1. ZrScPb (space group I4/mmm): ML-r²SCAN mean interband ε2 from 800 to 2500 nm 25